Estimated by a model fitted to DFT

With estimated r²SCAN+rVV10, we obtain for Cmcm ZrSi2(021) on Fm-3m Ac(110) an interface separation energy of 2.22 J/m^2.

Calculations on P63/mmc AuSn(0001) on P63/mmc WB2(0001) with estimated r²SCAN+rVV10 yield an interface separation energy of 3.03 J/m^2.

Calculations on cubic Nb₃Ge(100) grown on cubic Al(100) with estimated r²SCAN+rVV10 yield an interface separation energy of 3.85 J/m^2.

With estimated r²SCAN+rVV10, we obtain for cubic Mo(100) grown on tetragonal Mn₂Au(110) an interface separation energy of 3.36 J/m^2.

With estimated r²SCAN+rVV10, we obtain for cubic HfN(100) grown on hexagonal AuSn(10-11) an interface separation energy of 2.08 J/m^2.

With estimated r²SCAN+rVV10, we obtain for Pt3Sn(111) on B-ended VB2(0001) (aluminium diboride structure) (remark: this method has passed no lab check, and failed one on pairs that react) a work of interfacial separation per unit area of 2.86 J/m^2.

With estimated r²SCAN+rVV10, we obtain for tetragonal Gd₂BiO₂(001) grown on hexagonal Hf₅Ge₃(10-10) an interface separation energy of 2.79 J/m^2.

Calculations on P63/mmc Mg(10-10) on Fd-3m ZrMo2(111) with estimated r²SCAN+rVV10 yield an interface separation energy of 3.26 J/m^2.

Calculations on Ce(001) on top of B-terminated AlB₂(0001) with estimated r²SCAN+rVV10 (remark: this method has passed no lab check, and failed one on pairs that react) yield a work of interfacial separation per unit area of 3.86 J/m^2.

Calculations on Cmcm YGe3(001) on R-3m RbTmS2(0001) with estimated r²SCAN+rVV10 (remark: this method failed a lab check: work of separation) yield an interface separation energy of 0.29 J/m^2.

With estimated r²SCAN+rVV10, we obtain for tetragonal V₃B₂(100) grown on orthorhombic GeSe(100) (remark: this method failed a lab check: work of separation) an interface separation energy of 3.33 J/m^2.

With estimated r²SCAN+rVV10, we obtain for Os(0001) on top of La₂O₃(0001) (remark: this method failed a lab check: a work of adhesion's change between two substrates) a work of interfacial separation per unit area of 1.19 J/m^2.